Surrogate-model predictions

Q: What does surrogate r2SCAN+rVV10 give for Pnma PbBr2(100) on Cmcm InI(010)?
A: The W_sep is 0.2 J/m^2.

Q: What does surrogate r2SCAN+rVV10 give for P4/mmm CoPt(001) on Fd-3m ZnAl2O4(100) (remark: this method failed a lab check: work of separation)?
A: The W_sep is 2.46 J/m^2.

Task: estimate the surrogate r2SCAN+rVV10 result for a film of cubic La (110) on D03 LaMg3 (110).
Answer: W_sep 1.67 J/m^2

Task: estimate the surrogate r2SCAN+rVV10 result for a film of NaCl-type LiI (100) on tetragonal AgGaS2 (101).
Answer: W_sep 0.34 J/m^2